Surrogate-model predictions

Formula & Theory & Remark & Work of separation W$_{sep}$ [J m-2] \\
\hline
Ti$_6$O(10$\bar{1}$0)/Mo$_5$Si$_3$(100) interface & ML-estimated r2SCAN+rVV10 & - & 5.21 \\
ScPO$_4$(100)/Fe(110) interface & ML-estimated r2SCAN+rVV10 & this method failed a lab check: a work of adhesion's change between two substrates & 0.99 \\
Pnma MoO3(100) on I41/amd TaBO4(110) & ML-estimated r2SCAN+rVV10 & - & 0.26 \\
Fm-3m Al(111) on Fm-3m Rb2TeCl6(111) & ML-estimated r2SCAN+rVV10 & this method failed a lab check: work of separation & 0.73 \\
CuAl$_2$(101)/Ru$_2$Si(100) interface & ML-estimated r2SCAN+rVV10 & - & 4.59 \\
Y$_2$BiO$_2$(103)/RbO(011) interface & ML-estimated r2SCAN+rVV10 & this method failed a lab check: work of separation & 0.29 \\
HfB$_{12}$(100)/YMg(110) interface & ML-estimated r2SCAN+rVV10 & - & 3.46 \\
Imma BaAg2(011) on P4/nmm BaHBr(001) & ML-estimated r2SCAN+rVV10 & this method failed a lab check: work of separation & 0.33 \\
Pd$_7$Se$_2$(001)/Sr$_2$Sn(001) interface & ML-estimated r2SCAN+rVV10 & this method failed a lab check: work of separation & 2.33 \\
SrHg(110)/CuScO$_2$(11$\bar{2}$2) interface & ML-estimated r2SCAN+rVV10 & this method failed a lab check: work of separation & 1.93 \\
ThTe(110)/Ru$_2$Si(010) interface & ML-estimated r2SCAN+rVV10 & - & 2.88 \\
P4/mmm CoPt(001) on P4/mmm Sr2Nb5O9(001) & ML-estimated r2SCAN+rVV10 & - & 1.9 \\
Mg-terminated KMgF$_3$(001)/Zr(0001) interface & ML-estimated r2SCAN+rVV10 & this method failed a lab check: a work of adhesion's change between two substrates & 0.89 \\
Pm-3m NiAl(110) on I-42d SiO2(100) & ML-estimated r2SCAN+rVV10 & this method failed a lab check: work of separation & 2.16 \\
Fd-3m LaNi2(100) on C2/m BaBiO3(010) & ML-estimated r2SCAN+rVV10 & this method failed a lab check: work of separation & 3.26 \\
Ag(110)/Sc$_2$S$_3$(001) interface & ML-estimated r2SCAN+rVV10 & this method failed a lab check: work of separation & 0.92 \\
ZrRh$_3$(100)/Si(111) interface & ML-estimated r2SCAN+rVV10 & this method failed a lab check: work of separation & 5.32 \\
Pbcn W2C(101) on P63/mmc MoTe2(0001) & ML-estimated r2SCAN+rVV10 & this method failed a lab check: work of separation & 1.48 \\
CuAu(110)/YZn(100) interface & ML-estimated r2SCAN+rVV10 & - & 3.21 \\
Mo$_5$Si$_3$(100)/HgPo(100) interface & ML-estimated r2SCAN+rVV10 & - & 2.78 \\
LaS(100)/PtGe$_2$(110) interface & ML-estimated r2SCAN+rVV10 & - & 1.63 \\
Fm-3m TbTe(100) on Cmce LaOS(201) & ML-estimated r2SCAN+rVV10 & this method failed a lab check: work of separation & 1.41 \\
P63/mmc La(0001) on Pa-3 RuTe2(110) & ML-estimated r2SCAN+rVV10 & this method failed a lab check: work of separation & 2.75 \\
NdRhO$_3$(011)/Mg$_2$SiO$_4$(100) interface & ML-estimated r2SCAN+rVV10 & - & 2.06 \\
Cu$_3$Al(100)/Tb(10$\bar{1}$1) interface & ML-estimated r2SCAN+rVV10 & - & 2.58 \\
K$_2$S(110)/BiOF(001) interface & ML-estimated r2SCAN+rVV10 & - & 0.44 \\
Zr$_3$AlN(001)/Nb$_3$B$_4$(101) interface & ML-estimated r2SCAN+rVV10 & - & 3.69 \\
Pt$_2$Ge$_3$(100)/BeS(110) interface & ML-estimated r2SCAN+rVV10 & this method failed a lab check: work of separation & 0.78 \\
GaSb(111)B/WSe$_2$(0001) interface & ML-estimated r2SCAN+rVV10 & - & 0.28 \\
Cu$_2$GeTe$_3$(010)/TiSi(110) interface & ML-estimated r2SCAN+rVV10 & - & 1.28 \\
cubic CdS(110)/Rh$_2$S$_3$(010) interface & ML-estimated r2SCAN+rVV10 & - & 0.97 \\
Co$_2$MnSi(211)/Ir(111) interface & ML-estimated r2SCAN+rVV10 & - & 4.83 \\